Estimates for ideal, clean interfaces

Na(110)/zircon-type YPO$_4$(100) stack by surrogate r²SCAN+rVV10 (remark: this method failed a lab check: a work of adhesion's change between two substrates) → ideal work of separation 0.65 J/m2
tetragonal Ta$_5$Si$_3$(110) on top of cubic NiAl(110) by surrogate r²SCAN+rVV10 → ideal work of separation 3.67 J/m2
P6/mmm HfB2(10-11) on F-43m GaSb(110) by surrogate r²SCAN+rVV10 (remark: this method failed a lab check: work of separation) → ideal work of separation 1.64 J/m2
orthorhombic Pd$_3$Te$_2$(110) on top of wurtz-stannite Cu$_2$MgSiSe$_4$(010) by surrogate r²SCAN+rVV10 (remark: this method failed a lab check: work of separation) → ideal work of separation 0.74 J/m2
tetragonal NbP(001) on top of trigonal ZrSe$_2$(0001) by surrogate r²SCAN+rVV10 (remark: this method failed a lab check: work of separation) → ideal work of separation 2.11 J/m2
Fm-3m YB12(100) on Fm-3m La(100) by surrogate r²SCAN+rVV10 → ideal work of separation 3.39 J/m2
WC-type ZrTe(11$\bar{2}$0) on top of cubic YP(100) by surrogate r²SCAN+rVV10 → ideal work of separation 1.13 J/m2
RbLaS2(0001) [R-3m]/CaMg2Bi2(0001) [P-3m1] by surrogate r²SCAN+rVV10 → ideal work of separation 0.19 J/m2
orthorhombic CaH$_2$(100) on top of orthorhombic Ba$_2$ZnBi$_2$(010) by surrogate r²SCAN+rVV10 → ideal work of separation 0.59 J/m2
Fm-3m Pt(100) on P4/mmm CoPt(001) by surrogate r²SCAN+rVV10 → ideal work of separation 4.67 J/m2
body-centered cubic W(111) on top of orthorhombic La$_3$TaO$_7$(110) by surrogate r²SCAN+rVV10 (remark: this method failed a lab check: work of separation) → ideal work of separation 2.05 J/m2
tetragonal Co$_2$B(110) on top of monoclinic ZrTe$_3$(10$\bar{1}$) by surrogate r²SCAN+rVV10 → ideal work of separation 2.61 J/m2
tetragonal FeNi(001) on top of tetragonal ZnGeP$_2$(100) by surrogate r²SCAN+rVV10 (remark: this method failed a lab check: work of separation) → ideal work of separation 2.72 J/m2
fcc Cu(111) on top of half-Heusler YNiSb(100) by surrogate r²SCAN+rVV10 (remark: this method failed a lab check: work of separation) → ideal work of separation 2.17 J/m2
Au(001)/lithiophosphate-type Li$_3$PO$_4$(010) stack by surrogate r²SCAN+rVV10 (remark: this method failed a lab check: a work of adhesion's change between two substrates) → ideal work of separation 0.59 J/m2
α-Tl(10$\bar{1}$1) on top of cubic LaPt$_2$(111) by surrogate r²SCAN+rVV10 → ideal work of separation 1.83 J/m2
high-temperature hexagonal BaAl$_2$O$_4$(0001) on top of rosiaite-type PbSb$_2$O$_6$(11$\bar{2}$0) by surrogate r²SCAN+rVV10 → ideal work of separation 1.95 J/m2
TaON(100) [P21/c]/BaSnF6(10-10) [R-3] by surrogate r²SCAN+rVV10 → ideal work of separation 1.2 J/m2
cubic SrHg(100) on top of tetragonal Cu$_2$ZnGeSe$_4$(001) by surrogate r²SCAN+rVV10 (remark: this method failed a lab check: work of separation) → ideal work of separation 2.28 J/m2
CsCl-type HoMg(100) on top of cubic BeS(110) by surrogate r²SCAN+rVV10 (remark: this method failed a lab check: work of separation) → ideal work of separation 1.38 J/m2
triclinic HfZrO$_4$(001) [baddeleyite (001)] on top of NaCl-type NaI(100) by surrogate r²SCAN+rVV10 → ideal work of separation 0.4 J/m2
Cu$_3$Au(111)/wurtzite-type BeO(11$\bar{2}$0) stack by surrogate r²SCAN+rVV10 (remark: this method failed a lab check: a work of adhesion's change between two substrates) → ideal work of separation 0.68 J/m2
orthorhombic SiS$_2$(010) on top of cubic AlP(110) by surrogate r²SCAN+rVV10 → ideal work of separation 0.19 J/m2
cubic YSe(100) on top of cubic Ir(111) by surrogate r²SCAN+rVV10 → ideal work of separation 3.07 J/m2
face-centered cubic Al(110) on top of cubic perovskite RbGeI$_3$(100) by surrogate r²SCAN+rVV10 (remark: this method failed a lab check: work of separation) → ideal work of separation 0.59 J/m2
face-centered cubic Al(100) on top of cubic FeCo(110) by surrogate r²SCAN+rVV10 → ideal work of separation 4.07 J/m2
hexagonal La(0001) on top of tetragonal Mo$_2$B(001) by surrogate r²SCAN+rVV10 → ideal work of separation 3.01 J/m2
orthorhombic SrHfO$_3$(010) on top of cubic BaO(100) by surrogate r²SCAN+rVV10 → ideal work of separation 2.7 J/m2
orthorhombic Nb$_2$B$_3$(010) on top of cubic Li$_2$S(111) by surrogate r²SCAN+rVV10 (remark: this method failed a lab check: work of separation) → ideal work of separation 1.44 J/m2
tetragonal Hf$_2$Si(001) on top of rutile-type IrO$_2$(110) by surrogate r²SCAN+rVV10 → ideal work of separation 5.77 J/m2
rhombohedral KLaO$_2$(10$\bar{1}$4) on top of cubic FeS$_2$(100) by surrogate r²SCAN+rVV10 → ideal work of separation 0.68 J/m2
tetragonal TiAlN$_2$(110) [rock salt (100)] on top of tetragonal KGa$_3$(112) by surrogate r²SCAN+rVV10 (remark: this method failed a lab check: work of separation) → ideal work of separation 1.04 J/m2